{"compound": "a-Fe61Co26Si13", "method": "ML-r2SCAN", "remark": "a learned potential made the glass", "mean nearest-neighbour bond distance [angstrom]": 2.56}